Approximate values from a learned model for possibly hypothetical materials (not first-principles results)

We ran ML-r2SCAN meta-GGA on SrCaCu2 (space group R3m) and found that its plasma frequency ω_p is 4.27 eV. When VLa3Se4 (space group Pm-3m) is calculated with ML-r2SCAN+rVV10, the plasma frequency ω_p is 2.53 eV.